Formula	Symmetry	Case	Functional	Remark	Result
junction between PbHfO₃ and BiLuO₃ on Ba₀.₅Sr₀.₅Zr₀.₅Ti₀.₅O₃(001)	-	-	an ML model of a dielectric-dependent hybrid with spin–orbit coupling	this method failed a lab check	Ec(BiLuO₃) - Ec(PbHfO₃) 0.72 eV
KTaO3/NaNbO3 on BaSn0.5Ti0.5O3(001)	-	-	an ML model of a dielectric-dependent hybrid with spin–orbit coupling	this method failed a lab check	Ev(KTaO₃) - Ev(NaNbO₃) -0.19 eV
CuNi₂Sb₂	R3̄m	-	ML-r2SCAN+rVV10	-	predicted bandgap energy 0.00 eV
a-Si₂₉.₅Ba₅Mg₃.₈O₄₉.₃N₁₂.₃	-	-	ML-r2SCAN+rVV10	a learned potential made the glass	elastic modulus (E) 84 GPa
Cu₂MoO₄	Fddd	W-on-Mo substitution	ML-r2SCAN with HSE06 band edges	further charges may be stable	acceptor ionization energy (1-/0) 1.98 eV
amorphous antimony-tellurium-selenium (15 at.% Sb, 10 at.% Te and 75 at.% Se)	-	-	ML-r2SCAN+D3	a learned potential made the glass	predicted Eg excluding tail states 1.09 eV
MnCo₃Pt₂	Cmmm	neutral Mn monovacancy, μ_Mn at the Mn-rich limit	ML-DFT (r2SCAN)	-	E_f 2.10 eV
4H-SiC channel with an amorphous HoZnO₄ dielectric	-	-	ML-r2SCAN with hybrid band edges	a learned potential made the glass; this method failed a lab check; 4f levels left out	electron tunneling barrier -0.46 eV
NaMg₂YSe₄	I4̄2m	-	ML-r2SCAN+rVV10	-	isotope-pure κph at room temperature, averaged over directions (BTE, r2SCAN) 3.4 W/mK
SrCaZn₂In₈Se₁₆	P4̄	-	ML-r2SCAN+rVV10	-	formation energy -0.90 eV/atom
MoN–β-Ga₂O₃(001) interface	-	-	ML-r2SCAN with HSE06 band edges	this method failed a lab check	electron injection barrier 0.36 eV
Y3Ni7Rh	P63/mmc	neutral Ni vacancy, Ni-rich	ML-DFT (r2SCAN)	-	E_f 1.19 eV